| Crystal | Method | Remark | Electron barrier [eV] |
|---|---|---|---|
| amorphous Y0.9Hf0.1O1.55 on monolayer WSe2 | ML-r²SCAN with hybrid band edges, after melting in r²SCAN | this method failed a lab check | 2.67 |
| amorphous Mg1O0.86N0.1 on 4H-SiC | ML-r²SCAN with hybrid band edges | a learned potential made the glass; this method failed a lab check | -0.79 |